TiNi/Si(110); ML-r2SCAN; interfacial energy γ: -0.19 J m-2
Nb6C5/CdSe(0001); ML-r2SCAN; interfacial energy γ: 0.61 J m-2
Zr2Rh/3C-SiC(001); ML-r2SCAN; interfacial energy γ: 1.15 J m-2
PtSi on ZnO(0001); ML-r2SCAN; interfacial energy γ: -0.50 J m-2
ErGa2/β-Ga2O3(100); ML-r2SCAN; interfacial energy γ: -1.75 J m-2
MgIr2/AlP(001); ML-r2SCAN; interfacial energy γ: 0.62 J m-2
Os/3C-SiC(110); ML-r2SCAN; interfacial energy γ: 2.79 J m-2
Ta3Sb/InAlAs2(001); ML-r2SCAN; interfacial energy γ: 0.83 J m-2